Surrogate-model predictions

- P-6m2 ZrTe(11-20) on P213 RhSi(111): ML-predicted r2SCAN+rVV10 separation work 2.67 J/m2
- Mg(0001)/PdSi(111) (MnP type): ML-predicted r2SCAN+rVV10 (remark: this method has passed no lab check, and failed one on pairs that react) ideal work of separation (W_sep) 2.12 J/m2
- Ce(001)/C(111) (diamond structure): ML-predicted r2SCAN+rVV10 (remark: this method failed its lab check) ideal work of separation (W_sep) 2.12 J/m2
- TiAl(110) on top of LaSn3(110): ML-predicted r2SCAN+rVV10 separation work 1.9 J/m2
- Mg2Sn(110) on top of PbS(110): ML-predicted r2SCAN+rVV10 separation work 0.74 J/m2
- Pm-3m YbHg(110) on Pn-3m Cu2O(110): ML-predicted r2SCAN+rVV10 (remark: this method failed a lab check: work of separation) separation work 2.83 J/m2
- P6/mmm MgB2(10-10) on C2/m TaAs2(20-1): ML-predicted r2SCAN+rVV10 separation work 2.4 J/m2
- Fm-3m Au(100) on I-42d MgSiAs2(101): ML-predicted r2SCAN+rVV10 (remark: this method failed a lab check: work of separation) separation work 1.67 J/m2
- I4/mmm TiAl3(112) on Cmcm NbB(010): ML-predicted r2SCAN+rVV10 separation work 3.96 J/m2
- I41/a SrMoO4(101) on I-42m Cu2ZnGeSe4(101): ML-predicted r2SCAN+rVV10 separation work 0.63 J/m2
- Hf(0001) on Na2O(111) (antifluorite structure): ML-predicted r2SCAN+rVV10 (remark: this method failed a lab check: a work of adhesion's change between two substrates) ideal work of separation (W_sep) 0.62 J/m2
- TiSi2(111) [Fddd] on top of Pt2B(0001): ML-predicted r2SCAN+rVV10 separation work 3.26 J/m2
- Pb(111) on top of ZrB2(10-11): ML-predicted r2SCAN+rVV10 separation work 1.73 J/m2
- SrAg5(0001) on top of rhombohedral MoS2(0001): ML-predicted r2SCAN+rVV10 (remark: this method failed a lab check: work of separation) separation work 0.91 J/m2
- Pna21 MgGeN2(120) on I41/a CaWO4(101): ML-predicted r2SCAN+rVV10 separation work 1.24 J/m2
- P42/mnm MoO2(001) on P4/mmm NbIr(101): ML-predicted r2SCAN+rVV10 separation work 3.23 J/m2